| crystal | functional | remark | static dielectric constant ε0 |
|---|---|---|---|
| amorphous Te₆₁As₂₁Se₁₈ | ML-DFT-r2SCAN | a learned potential made the glass | 26.8 |
| amorphous La₂O₃-HfO₂-ZrO₂-WO₃ (molar ratio 33.3:37.3:18.7:10.7) | ML-DFT-r2SCAN | a learned potential made the glass | 22.5 |
| amorphous Se₃₇Ta₂₄In₂₁Ge₁₈ | ML-DFT-r2SCAN | a learned potential made the glass | 22.7 |
| amorphous SiO₂-Ga₂O₃ (molar ratio 69.3:30.7) | ML-DFT-r2SCAN | a learned potential made the glass | 6.32 |
| amorphous Hf₀.₄₉Ta₀.₂₆Li₀.₂₅O₀.₉₉N₀.₅₁ | ML-DFT-r2SCAN | a learned potential made the glass | 21.2 |
| amorphous Al₂O₃-In₂O₃-Nb₂O₅ (molar ratio 57:27:16) | ML-DFT-r2SCAN | a learned potential made the glass | 12.8 |
| amorphous La₂O₃-Nb₂O₅-SiO₂ (molar ratio 75:17.3:7.7) | ML-DFT-r2SCAN | a learned potential made the glass | 24.9 |
| amorphous Nb₄₂Se₃₇Sb₁₁As₁₀ | ML-DFT-r2SCAN | a learned potential made the glass | 20.3 |
| amorphous B₀.₆₉Zr₀.₁₇Si₀.₁₄O₁.₁₄N₀.₃₄ | ML-DFT-r2SCAN | a learned potential made the glass | 6.51 |
| amorphous Ge₄₉Te₁₉Sb₁₆As₁₆ | ML-DFT-r2SCAN | a learned potential made the glass | 29.0 |
| amorphous Al63Ni31Co6 oxide | ML-DFT-r2SCAN | a learned potential made the glass | 9.8 |
| amorphous Se₈₃As₁₀Te₇ | ML-DFT-r2SCAN | a learned potential made the glass | 10.6 |